Estimates, from a fitted model

For each compound: ML-estimated band gap [eV]; ML-estimated modulus of compression [GPa]; ML-estimated static dielectric constant; ML-estimated average volume per atom [Å³]
Sr8Al10Bi12O41, 3.15, 78, 22, 14.4
ClCSN, 3.38, 10, 4.6, 19.3
Li2Ge2Se5, 2.14, 26, 10, 24
MgSiAg2S4, 3.27, 62, 7.8, 21
ZnFe2O3F2, 2.38, 150, 14, 10.9
Li2ZnV2O7 [C2/c, no. 15], 2.89, 57, 9, 12.2
Sb2Te0.74Se2.26, 0.51, 38, 170, 28
Ga2GeSe, 1.17, 64, 15, 24
O8ScTmV2 [I4_1/amd, no. 141], 3.52, 150, 13, 12.5
LaFeTeBr3, 1.86, 26, 11, 30
Ba2LaGaTe5, 1.15, 32, 16, 36
SrAg2SiO4 [I222], 2.56, 90, 11, 13.8
Pr3AlW0.96Te0.04O9, 3.62, 150, 22, 12.4
B3WO6Cl3, 3.32, 19, 5.3, 16.5
In2Bi3S7Cl, 1.54, 42, 47, 24
Ga13Ru4, 0.60, 110, 34, 17.5
Cs4HgS0.2Se3.8HO0.5, 1.78, 15, 9, 35
ZnNiP2O7, 4.76, 100, 7.9, 10.7
Ta0.69Hf0.5N0.31O1.5, 1.43, 230, 19, 11.5
Cs2Cd0.11Hg5.89S7, 1.62, 37, 16, 28
Rb1.8Tl0.2Hg3Se4, 1.69, 24, 15, 30
KBiTe2, 0.58, 28, 34, 36
K3PSe2S2, 2.95, 18, 7.8, 29
KZnSClO4, 6.45, 27, 6.0, 17.1